Crystal & Symmetry & Case & Functional & Remark & Result \\
\hline
(111) ZnIn$_2$S$_4$ surface & Fd-3m & - & ML-r2SCAN+rVV10 & - & IP 5.57 eV \\
KTaO3/SrSnO3 on NdGaO3(001) & - & - & an ML model of a dielectric-dependent hybrid with spin–orbit coupling & this method failed a lab check & valence band offset of KTaO$_3$ with respect to SrSnO$_3$ 0.37 eV \\
(100) DyTiGe surface & P4/nmm & - & ML-DFT (r2SCAN) & - & work function Φ 3.55 eV \\
Mg2Si2AsP3 & C2 & Ca on Si's site & ML-r2SCAN with HSE06 band edges & further charges may be stable & (-/0) CTL above the VBM 0.59 eV \\
(131) TiSn$_7$O$_{16}$ surface & Cmmm & - & ML-DFT (r2SCAN) & - & IP 7.50 eV \\
V2W4O17 & P-1 & (001) surface & ML-DFT (r2SCAN) & - & IP 8.37 eV \\
Y$_3$Fe$_2$Ir$_4$ & P4/mmm & - & ML-DFT (r2SCAN) & - & plasma frequency ω$_p$ 2.73 eV \\
BaTe & Fm-3m & point defect F$_{\mathrm{Te}}$ & ML-r2SCAN+rVV10 with HSE06 band edges & further charges may be stable & (0/+) CTL above the VBM 2.25 eV \\
HfVSi$_2$As$_2$ & P4mm & - & ML-DFT (r2SCAN) & - & bulk elastic modulus 142 GPa \\
KFeV2O8 & C2/m & - & ML-hybrid DFT (HSE06) & - & estimated band gap 2.22 eV \\
NaAuTe & P63/mmc & - & ML-r2SCAN+rVV10 & - & bulk elastic modulus 39.5 GPa \\
GaAs$_{1-x}$Sb$_x$ (x = 0.4375)/In$_{0.1875}$Ga$_{0.8125}$As$_{0.875}$Sb$_{0.125}$ on a (001) GaAs$_{0.375}$P$_{0.625}$ substrate & - & - & ML-HSE06 with spin–orbit coupling & this method failed a lab check & conduction band offset of In$_{0.1875}$Ga$_{0.8125}$As$_{0.875}$Sb$_{0.125}$ with respect to GaAs$_{0.5625}$Sb$_{0.4375}$ -0.18 eV \\
single-layer SnSe/TiN(100) interface & - & - & ML-r2SCAN+rVV10 with HSE06 band edges & this method failed a lab check & Schottky barrier Φ$_n$ 0.09 eV \\
Mg(0001) on La-ended La2SiO5(010) (X1 oxyorthosilicate structure) & - & - & ML-r2SCAN+rVV10 & this method failed a lab check & work of interfacial separation per unit area 0.76 J/m² \\
ordered K$_{1.5}$Rb$_{0.5}$PbGe & C2 & - & ML-r2SCAN+rVV10 & - & direction-averaged phonon thermal conductivity of the isotopically pure crystal at room temperature from the Boltzmann transport equation with r2SCAN 0.315 W/(m K) \\
(331) HfC surface & Fm-3m & - & ML-DFT (r2SCAN) & - & adsorption energy of CH$_3$ calculated with the r²SCAN functional -0.20 eV \\